A fitted model's guesses:

Within ML-r²SCAN+rVV10 with HSE06 band edges, a N-on-Ge substitution (N$_{\mathrm{Ge}}$) in K$_{3}$Na$_{2}$AlGe$_{2}$S$_{8}$ in #2 (at the defect's most favorable μ limit) (remark: further charges may be stable) is found to have a formation energy with Fermi level in mid gap of 3.15 eV.

F on Se's site in CuZn2InSe4 in I-42m was studied in an ML model of the study of a defect (r²SCAN+rVV10, against HSE06's band edges) (remark: further charges may be stable), where its defect's formation energy in mid-gap, under the growth that favours it equals 1.38 eV.

Interstitial H in PrOCl in P4/nmm was studied in an ML model of the study of a defect (r²SCAN+rVV10, against HSE06's band edges) (remark: further charges may be stable), where its defect's formation energy in mid-gap, under the growth that favours it equals 1.44 eV.

Within an ML model of the study of a defect (r²SCAN+rVV10, against HSE06's band edges), interstitial Fe in InAlSb2 in Pna21 (remark: further charges may be stable) is found to have a defect's formation energy in mid-gap, under the growth that favours it of 2.26 eV.

A P-on-S substitution (P$_{\mathrm{S}}$) in Bi$_{2}$AsS$_{2}$ in #12 (at the defect's most favorable μ limit) was studied in ML-r²SCAN+rVV10 with HSE06 band edges (remark: further charges may be stable), where its formation energy with Fermi level in mid gap equals 0.54 eV.

Within ML-r²SCAN with HSE06 band edges, N on Si's site in ReAlSi in Fdd2 (in the growth that favours it most) (remark: further charges may be stable) is found to have a formation energy with Fermi level in mid gap of 4.88 eV.

Interstitial S in YAu8Sc7S16 in Pm (in the growth that favours it most) was studied in ML-r²SCAN+rVV10 with HSE06 band edges (remark: further charges may be stable), where its formation energy with Fermi level in mid gap equals 0.96 eV.

An In substitutional on Si in MgAg2SiTe4 in I-42m, No. 121 (growth conditions most conducive to defect formation) was studied in ML-r²SCAN+rVV10 with HSE06 band edges (remark: further charges may be stable), where its formation energy with Fermi level in mid gap equals 0.16 eV.

Within an ML model of the study of a defect (r²SCAN, against HSE06's band edges), Re on In's site in AgInS2 in Pna21 (remark: further charges may be stable) is found to have a defect's formation energy in mid-gap, under the growth that favours it of 1.68 eV.

A Se-on-Te antisite defect (Se$_{\mathrm{Te}}$) in Zn$_{2}$TeSe in #156 (at the defect's most favorable μ limit) was studied in ML-r²SCAN+rVV10 with HSE06 band edges (remark: further charges may be stable), where its formation energy with Fermi level in mid gap equals -0.11 eV.

A N-on-O substitution (N$_{\mathrm{O}}$) in yttrium pyrosilicate in #227 (at the defect's most favorable μ limit) was studied in ML-r²SCAN with HSE06 band edges (remark: further charges may be stable), where its formation energy with Fermi level in mid gap equals 1.48 eV.

A Na-on-Sr substitution (Na$_{\mathrm{Sr}}$) in strontium hafnate in #140 (at the defect's most favorable μ limit) was studied in ML-r²SCAN with HSE06 band edges (remark: further charges may be stable), where its formation energy with Fermi level in mid gap equals -0.61 eV.